Machine-learning estimates, not calculations

Within surrogate HSE06, the Re_Zn-Ti_Zn complex in wurtzite ZnO (remark: shallow levels aren't counted) is found to have a +4/+3 thermodynamic level below the CBM of 1.41 eV.
Within surrogate HSE06, Te on O's site next to interstitial vanadium (V, which isn't a vacancy) in hexagonal La2O3 [P-3m1] (remark: shallow levels aren't counted) is found to have a transition level ε(2+/3+) measured down from the CBM of 2.48 eV.
A nearest-neighbor pair of a Te atom occupying a Si site and O replacing a Si atom in 4H-SiC was studied in ML-HSE06 (remark: shallow levels aren't counted), where its transition level below conduction band (+2/+1) equals 1.19 eV.
Sn on the Hf sublattice as a nearest neighbour of a single Ni interstitial in o-HfO2 [Pca21] was studied in ML-HSE06 (remark: shallow levels aren't counted), where its E_C − ε(+3/+2) equals 4.99 eV.